Machine-learning estimates, not calculations

m-HfO$_2$, chromium interstitial complexed with molybdenum at the hafnium position ($\mathrm{Cr_{i}}$–$\mathrm{Mo_{Hf}}$)
functional: ML-HSE06
binding energy ($\mathrm{Mo_{Hf}}^{0}$ + $\mathrm{Cr_{i}}^{0}$ → ($\mathrm{Mo_{Hf}}$–$\mathrm{Cr_{i}}$)$^{0}$, positive means attraction): 0.61 eV